Machine-learning estimates, not calculations

[ML-predicted HSE06 hybrid DFT] wurtzite GaN (P63mc), Be on Ga's site next to Ta on Ga's site: binding energy of the complex for Be(Ga)′ + Ta(Ga)^• -> (Be(Ga)-Ta(Ga))^× (energy released on pairing) = 0.66 eV